Compound & Symmetry & Method & Mean electron mass [electron masses] \\
\hline
Li14GdBiC12O8 & C2/c & ML-r2SCAN+rVV10 & 0.83 \\
C20H22O4 & C2 & ML-r2SCAN+rVV10 & 5.6 \\
NaLa3GeS7 & Pmm2 & ML-r2SCAN & 1.02 \\
CrO$_2$Br & Pmn2$_1$, #31 & ML-r2SCAN & 1.21 \\
SrSiO$_4$H$_2$ & P4/mmm, #123 & ML-r2SCAN & 0.47 \\
C10H17N3O5S & P21 & ML-r2SCAN, without spin-orbit coupling, over all directions & 8.6 \\
CoMgAs$_2$O$_7$ & P2$_1$/c, #14 & ML-r2SCAN+U & 0.44 \\
cubic Mn$_3$B$_7$O$_{13}$Cl boracite & - & ML-r2SCAN+U & 2.13 \\
NiAg$_2$F$_8$ & P2$_1$/c, #14 & ML-r2SCAN+U & 2.28 \\
V$_{16}$Mg$_3$BiO$_{36}$ & P1, #1 & ML-r2SCAN+U+rVV10 & 12.0 \\
C$_{14}$H$_8$N$_2$O$_2$ & P2$_1$/c, #14 & ML-r2SCAN & 4.4 \\
MgTl$_3$K$_3$Br$_8$ & R-3m, #166 & ML-r2SCAN+rVV10 & 0.61 \\
Rb4AuCl3 & Cmmm & ML-r2SCAN+rVV10 & 0.80 \\
VRuO$_4$ & I-42d, #122 & ML-r2SCAN+U & 1.88 \\
LaSc3PtI9Br & Cc & ML-r2SCAN+rVV10 & 3.3 \\
TlPCl2 & P3m1 & ML-r2SCAN+rVV10 & 0.53 \\
CaMgLi$_2$F$_6$ & R3, #146 & ML-r2SCAN+U & 0.59 \\
TcY$_2$O$_5$ & I4/m, #87 & ML-r2SCAN & 2.76 \\
Bi$_3$SbO$_7$ & C222$_1$, #20 & ML-r2SCAN & 0.68 \\
Al$_{14}$HfSb$_8$Te$_6$Se$_5$ & C222, #21 & ML-r2SCAN+rVV10 & 0.59 \\
orthorhombic perovskite YScO$_3$ & - & ML-r2SCAN & 2.54 \\
I$_{24}$H$_{20}$Br$_2$N$_4$ & C2, #5 & ML-r2SCAN+rVV10 & 1.86 \\
Sr$_3$TeSe$_2$ & P-3m1, #164 & ML-r2SCAN+rVV10 & 0.38 \\
Al3O3N & R-3m & ML-r2SCAN & 0.39 \\